Surrogate-model predictions

compound & symmetry & case & functional & result \\
\hline
wurtzite GaN & - & Cl atom occupying a N site paired with Hf at a Ga site & ML-HSE06 & binding energy with the Fermi level at the valence band's top -1.14 eV \\
4H-SiC & P63mc & Cd_Si-Ti_Si complex & ML-estimated HSE06 & fixed-charge binding energy for Cd_Si(-2) + Ti_Si(0) → Cd_Si–Ti_Si(-2) 0.2 eV \\
low quartz (SiO2) & - & S-on-O substitution with substitutional P on the Si site as its nearest neighbour & surrogate HSE06 & complex binding energy with E_F at the conduction band's bottom 1.2 eV \\
HfZrO4 & Pc & Ti_Hf substitutional defect directly beside substitutional Zn on the Hf site, an ordered alloy & ML-predicted HSE06 & defect-pair binding energy for Ti_Hf(0) + Zn_Hf(+1) → Ti_Hf–Zn_Hf(+1) 0.42 eV \\
anatase TiO2 & I41/amd & first-neighbour pair formed by a single Si atom replacing Ti and the Cu_i defect & ML-HSE06 & binding energy for E_F pinned at the host's own trapped hole's level 0.31 eV \\
zinc-blende GaAs & - & C_As-Na_Ga pair & estimated HSE06 & binding energy (positive if they attract) (C_As(-1) + Na_Ga(0) + h⁺ → C_As–Na_Ga(0)) 0.5 eV \\
baddeleyite (ZrO2) & - & As_Zr-In_Zr pair & ML-estimated HSE06 & binding energy (positive if they attract) (between neutral defects) 3.25 eV \\
ferroelectric orthorhombic HfO2 & - & Nb_Hf-K_i pair & estimated HSE06 & charge-conserving binding energy for Nb_Hf(+1) + K_i(+1) → Nb_Hf–K_i(+2) 0.12 eV \\
wurtzite AlN & - & nearest-neighbour pair of C on the Al sublattice and a single Si atom replacing Al & estimated HSE06 & binding energy of the complex formed via C_Al(0) + Si_Al(+1) → C_Al–Si_Al(+1) 0.58 eV \\
bixbyite In2O3 & Ia-3 & N interstitial in the first coordination shell of an interstitial Fe atom & ML-HSE06 & binding energy of the neutral pair 1.49 eV \\
wurtzite ZnO & - & Mg on Zn's site next to Sc on Zn's site & ML-HSE06 & neutral-state association energy 0.02 eV \\
molybdenite (MoS2) & P63/mmc & Zn_Mo-S_i pair & estimated HSE06 & pair binding energy (Zn_Mo(-2) + S_i(0) → Zn_Mo–S_i(-2)) 1.35 eV \\
h-BN & P63/mmc & Ga on the B sublattice paired with B on the N sublattice at nearest-neighbour distance & ML-predicted HSE06 & binding energy of the pair in charge state -2 0.96 eV \\
litharge-type SnO & - & substitutional Mo on the Sn sublattice beside a Cd_Sn substitution & ML-predicted HSE06 & binding energy (positive if they attract) (Fermi level at the conduction band's bottom) 0.84 eV \\
α-Al2O3 & R-3c & C_O-Sr_Al pair & ML-estimated HSE06 & energy lowering upon pairing, C_O(+3) + Sr_Al(-1) → C_O–Sr_Al(+2) 2.87 eV \\
HfSiO4 & I41/amd & single Ba atom replacing Si adjacent to a single Fe atom replacing Hf & surrogate HSE06 & fixed-charge binding energy (q = -2) 0.99 eV \\
β-Si3N4 & - & complex of Ca replacing a Si atom and a Mg_Si substitution & estimated HSE06 & binding energy (positive if they attract) (Ca_Si(-1) + Mg_Si(-1) → Ca_Si–Mg_Si(-2)) 0.48 eV \\
SiGe, ordered as zinc blende (the real alloy is random) & - & substitutional P on the Si sublattice paired with interstitial Cr & estimated HSE06 & Fermi-level-dependent binding energy at mid-gap -0.04 eV \\
2H-WS2 & P63/mmc & Ge substituting for W as a nearest neighbour of a single Be atom replacing W & ML-HSE06 & binding energy for Be_W(-1) + Ge_W(0) → Be_W–Ge_W(-1) 0.41 eV \\
InGaZnO4 & P2/m & Ge on In's site next to interstitial vanadium (V, which isn't a vacancy), an ordered alloy & estimated HSE06 hybrid DFT & pairing energy (energy released on pairing) for (Ge$_\text{In}$–vanadium$_\text{i}$)$^{••}$ from Ge$_\text{In}^{•}$ + vanadium$_\text{i}^{•}$ -0.01 eV \\
rutile SnO2 & P42/mnm & Ti on Sn's site next to interstitial F & ML-estimated HSE06 & neutral binding energy 0.55 eV \\
Si2N2O & Cmc21 & Ge_Si substitutional defect with a single Sr atom replacing Si as its nearest neighbour & ML-estimated HSE06 & energy gain upon Ge_Si(0) + Sr_Si(+2) → Ge_Si–Sr_Si(+2) 0.23 eV \\
rutile GeO2 & P42/mnm & Te on the O site paired with a K interstitial & ML-predicted HSE06 & charge-conserving binding energy for Te_O(+4) + K_i(+1) → Te_O–K_i(+5) -0.87 eV \\
zinc-blende InP & - & interstitial Mn atom as a nearest neighbour of a single H interstitial & ML-HSE06 & energy gain upon H_i(+1) + Mn_i(0) + e⁻ → H_i–Mn_i(0) 0.98 eV \\